compound & symmetry & theory & remark & top zone-centre optical mode [cm⁻¹] \\
\hline
BaRuGe & P4/nmm, tetragonal & ML-r2SCAN & without LO-TO splitting & 247 \\